A fitted model's guesses for materials that may not exist

## C6HF3N4 (space group P212121)
ML-HSE06 results
electronic dielectric constant: 2.52

## KLiB2N2H10 (space group No. 2)
ML-r2SCAN+rVV10 results
hole effective mass m_h*: 4.6 m₀